formula	symmetry	case	theory	result
CaLaAlO<sub>4</sub>(100) surface	I4mm, no. 107	-	an ML model of the study of adsorption in HSE06 (starting from r2SCAN's structures)	DFT-HSE06 adsorption energy of atomic fluorine 0.2 eV
TbNb<sub>6</sub>Sb<sub>6</sub>(30-31) surface	P6/mmm, no. 191	-	ML-RPBE	H adsorption energy (RPBE) -0.8 eV
Ti<sub>5</sub>V<sub>3</sub>Fe<sub>2</sub>As<sub>5</sub>(012) surface	P1, no. 1	-	ML-RPBE	O adsorption energy (RPBE) -2.4 eV
In<sub>2</sub>Mg<sub>2</sub>O<sub>5</sub>(001) surface	Pnma, no. 62	-	an ML model of the study of adsorption in HSE06 (starting from r2SCAN's structures)	DFT-HSE06 adsorption energy of atomic sulfur 0.7 eV
OsCu2	P4/mmm	(113) surface	ML-RPBE	O adsorption energy (RPBE) 0.0 eV
Sc3Ti4Zn	P4/mmm	(110) surface	ML-RPBE	ΔE<sub>ads</sub>(COOH) at the RPBE level -2.8 eV
CuMgO₂	Cmmm, No. 65	(131) surface	ML-DFT-r2SCAN	r2SCAN-calculated adsorption energy E<sub>ads</sub> for CH<sub>3</sub> 0.4 eV
Cu<sub>2</sub>HgGeTe<sub>4</sub>(001) surface	I-42m, no. 121	-	ML-RPBE	S adsorption energy (RPBE) 0.9 eV
ScNb<sub>2</sub>Tc<sub>2</sub>(411) surface	I4/mmm, no. 139	-	an ML model of the study of adsorption in HSE06 (starting from r2SCAN's structures)	DFT-HSE06 adsorption energy of atomic hydrogen -1.2 eV
Y4BiLa3	Fm-3m	(111) surface	ML-DFT-r2SCAN	r2SCAN-calculated adsorption energy E<sub>ads</sub> for OH -2.8 eV
In<sub>6</sub>FeAg<sub>3</sub>Sn<sub>2</sub>Au<sub>4</sub>(110) surface	Fm-3m, no. 225	-	ML-RPBE	ΔE<sub>ads</sub>(OH) at the RPBE level -0.1 eV
YPd<sub>14</sub>Sb(101) surface	P4/mmm, no. 123	-	an ML model of the study of adsorption in HSE06+D4 (starting from r2SCAN's structures)	H* adsorption energy ΔE<sub>ads</sub> (hybrid DFT, HSE06+D4) -0.9 eV